Rough figures, taken from calculations and perturbed at random.

The approximate r²SCAN+rVV10 with HSE06 band edges prediction for the valence band offset of PbSe with respect to Gd2O3 of the cubic lead selenide (110)/C-type gadolinium oxide (110) heterointerface (remark: 4f levels left out) is about 2.5 eV.
If approximate r²SCAN+rVV10 with HSE06 band edges is used for F-43m TiPtGe(100) on Pnnm RuAs2(101), the resulting valence band offset of TiPtGe with respect to RuAs2 is about -0.11 eV.
The predicted valence band offset of InS with respect to CsF for the orthorhombic indium monosulfide (101)/cubic cesium fluoride (110) heterointerface, using approximate r²SCAN+rVV10 with HSE06 band edges, is about 3.89 eV.
The short answer is that the approximate r²SCAN+rVV10 with HSE06 band edges valence band offset of LaYO3 with respect to BaMoO4 for the orthorhombic lanthanum yttrium oxide (100)/tetragonal barium molybdate (001) heterointerface is about 1.0 eV.
The valence band offset of MoSe2 with respect to RuP2 that approximate r²SCAN+rVV10 with HSE06 band edges assigns to the hexagonal molybdenum diselenide (0001)/orthorhombic ruthenium diphosphide (010) heterointerface is 0.70 eV.
Property: valence band offset of Sr3GaN3 with respect to Bi2GeTe4; system: P63/m Sr3GaN3(0001) on R-3m Bi2GeTe4(0001); approximate r²SCAN+rVV10 with HSE06 band edges value: about 0.12 eV.
According to approximate r²SCAN+rVV10 with HSE06 band edges, the valence band offset of La2Zr2O7 with respect to CdZnTe2 for the pyrochlore-type lanthanum zirconate (110)/tetragonal CdZnTe2(100) [zincblende (110)] heterointerface equals -2.93 eV.
